Surrogate-model predictions for materials that may not exist (not calculations):

- LiAlO₂(100) (γ-LiAlO2 type) with a Fe(110) overlayer: ML-r²SCAN+rVV10 with HSE06 band edges Schottky barrier height for electrons 2.34 eV